# A fitted model's guesses for possibly hypothetical materials (not first-principles results)

| crystal | symmetry | case | functional | remark | result |
|---|---|---|---|---|---|
| a-Sc₂O₃-La₂O₃-HfO₂ (molar ratio 55.8:21.2:23) | - | - | ML-DFT-r2SCAN | a learned potential made the glass | static dielectric constant ε_0 22.1 |
| GaF₃ (112̄0)/Lu₂SiO₅ (201̄) heterojunction | - | - | ML-r2SCAN+rVV10 with HSE06 band edges | - | VBO (film relative to the substrate) -3.51 eV |
| WSi₂N₄ monolayer contacted by Hf (101̄0) | - | - | ML-r2SCAN+rVV10 | - | energy per unit area to separate the interface into unrelaxed slabs 0.65 J/m² |
| CrMgCO3 | P21/c | P on Cr's site, in the growth that favours it most | ML-r2SCAN with HSE06 band edges | further charges may be stable | defect formation energy E^f for a mid-gap Fermi level 3.27 eV |
| Li2RuNbO6 | R-3 | - | ML-DFT-r2SCAN | - | bulk modulus B_0 148 GPa |
| MgCuPd | C2 | - | ML-r2SCAN+rVV10 | - | bulk modulus B_0 120 GPa |
| (0001)-oriented U₂IrSi surface | R3m, #160 | - | an ML model of the study of adsorption in HSE06 (starting from r2SCAN's structures) | - | ΔE_H* (HSE06) -0.63 eV |
| AcHoBi2Te6 | P63mc | interstitial Bi, in the growth that favours it most | ML-r2SCAN+rVV10 with HSE06 band edges | further charges may be stable | defect formation energy E^f for a mid-gap Fermi level 1.13 eV |
| BeTl₂Se₄ | I4̄, #82 | - | ML-r2SCAN+rVV10 | without LO-TO splitting | highest phonon wavenumber at q = 0 (without LO–TO splitting) 489 cm^-1 |
| interface between Pd (001) and KCl (001) | - | - | ML-r2SCAN+rVV10 with HSE06 band edges | - | Φ_Bn 2.82 eV |
| Ti₂RuO₅ | C2/c, #15 | - | ML-r2SCAN+U and HSE06 | - | electronic part of the relative permittivity (ε_el) 8.1 |
| NiAuRhS₄ | Imma, #74 | - | ML-DFT-HSE06 | - | predicted bandgap energy 0.11 eV |
| BaAu₂F₈ | P2₁/c, #14 | Au_Ba + Ba_Au antisite pair, charge: 0 | ML-DFT-r2SCAN | - | total energy change on exchanging the positions of two nearby atoms 3.76 eV |
| KLi₂Ba₃Ag₂Po₂Te₆ | Cmm2, #35 | - | ML-r2SCAN+rVV10 | - | bulk modulus B_0 33.9 GPa |
| Cs₂LiBiCl₆ | Fm3̄m, #225 | - | ML-r2SCAN+rVV10 | - | conduction-band effective mass 0.71 m_0 |
| Hf₄Mn₃Re₉P₂ | P6₃/mmc, #194 | - | ML-DFT-r2SCAN | - | formation energy per atom -0.45 eV atom⁻¹ |
| TiMoFe2 | Fm-3m | - | ML-DFT-r2SCAN | - | intrinsic resistivity at 300 K 28.1 μΩ·cm |
| film of ScPd on amorphous SiO₂ | - | - | ML-DFT-r2SCAN | a learned potential made the glass; this method failed a lab check | WF_eff 3.50 eV |
| LaMg2SbTe5 | Cmc21 | (010) surface | ML-r2SCAN+rVV10 | - | VBM depth below vacuum 5.28 eV |
| Ba₃Gd₉Pd₄Au₁₂ | R3̄, #148 | - | ML-r2SCAN, quasi-harmonic to first order | - | r²SCAN orientation-averaged coefficient of linear thermal expansion at 300 K 14.1 ×10⁻⁶ K⁻¹ |
| InP₀.₈₁₂₅Sb₀.₁₈₇₅/GaAs₀.₂₅Sb₀.₇₅ interface (substrate: CdSe₀.₇₅Te₀.₂₅(001)) | - | - | ML-HSE06 with spin–orbit coupling | this method failed a lab check | VBO (first layer relative to the second layer) -0.51 eV |
| Cs₂CdAsH | P2₁/m, #11 | - | ML-r2SCAN+rVV10 | - | m_h 1.83 m_0 |
| LaNi₂Sn₂ | P2₁/m, #11 | neutral tin vacancy (V_Sn), Sn-rich | ML-DFT-r2SCAN | - | formation energy E_f 2.10 eV |
| Rb₃Mn₁₀InRh₂Au₃ | Cmcm, #63 | - | ML-DFT-r2SCAN | - | predicted bandgap energy 0.00 eV |